Surrogate-model predictions

cubic Cu(100)/monoclinic Nb6C5(11-1) junction / ML-estimated r2SCAN+rVV10 / ideal work of separation 3.2 J m-2